Output of a DFT surrogate for real and hypothetical materials (not calculations):

ML-DFT-r2SCAN run on BaSr2TeO6 (space group P21/c) finished: hole effective mass mh* = 6.0 m0
ML-RPBE run on ThW2Si2C (space group P4/mmm), (001) face finished: hydrogen adsorption energy calculated with the RPBE functional = -0.28 eV